In place of calculations or measurements, all entries below give a machine-learned model's estimate of what the named method would yield. Some random noise has been added.

Using ML-estimated r2SCAN, we find that the segregation energy (negative when the best interface site is more stable than a site inside the semiconductor) for an interstitial oxygen atom at the interface of SiGe(100) with an overlayer of CaBi2 (relaxed from COD 7226121) (remark: an idealized interface) is -2.12 eV.
For the Mo_i defect at the plane of contact between Lu and Si(111) (remark: an idealized interface), the interfacial dopant segregation energy expected from ML-estimated r2SCAN is about -3.4 eV.
Modelling a single aluminum atom replacing Ge at the plane of contact between Hf2Au (relaxed from COD 1510176) and Ge(110) (remark: an idealized interface) with ML-estimated r2SCAN, one finds that the minimum segregation energy (interface minus semiconductor interior, at the most favourable site) is -0.9 eV.
Note that the ML-estimated r2SCAN energy of segregation (dopant at the optimal interface site minus dopant in the semiconductor) for an interstitial silver atom at the interface of Ge(110) with an overlayer of EuSi2 (remark: an idealized interface) is -2.4 eV.
Turning to the NbPt2/Si(110) interface with interstitial titanium (remark: an idealized interface), the ML-estimated r2SCAN best-site segregation energy amounts to -2.28 eV.
For interstitial gold where ZrCu5 meets Si(111) (remark: an idealized interface), the segregation energy (final minus initial energy as the dopant leaves the semiconductor interior for the best interface site) expected from ML-estimated r2SCAN is -2.67 eV.
For a system consisting of the Os/Ge(110) interface with the Zn_Ge substitutional defect (remark: an idealized interface), the ML-estimated r2SCAN interface segregation energy (lowest-energy interface site minus semiconductor bulk site) is about -1.23 eV.
In ML-estimated r2SCAN, the interfacial dopant segregation energy associated with tin on a host lattice site at an interface site in the Co/Si(100) stack (remark: an idealized interface) is -1.1 eV.
The ML-estimated r2SCAN number for the minimum segregation energy (interface minus semiconductor interior, at the most favourable site) of an interstitial ruthenium atom at an interface site in the NbIr/SiGe(100) stack (remark: an idealized interface) is -2.3 eV.
Turning to bismuth substituting for Si at the interface that Si(111) forms with ScPt3 (remark: an idealized interface), the ML-estimated r2SCAN energy of segregation (dopant at the optimal interface site minus dopant in the semiconductor) amounts to -0.9 eV.
At the ML-estimated r2SCAN level, the best-site segregation energy (interface minus semiconductor interior) for an interstitial nickel atom sitting between the ErS film and the Si(111) surface (remark: an idealized interface) is -0.89 eV.
The segregation energy that ML-estimated r2SCAN assigns to substitutional carbon at the boundary between Si(100) and a film of Mo (remark: an idealized interface) is -0.25 eV.
In this work, the interface segregation energy (referenced to the dopant inside the semiconductor, negative if the best interface site attracts it) for a substitutional tellurium atom at the buried interface of TaS2 (relaxed from COD 9007815)-covered Si(100) (remark: an idealized interface) at the ML-estimated r2SCAN level is -1.2 eV.
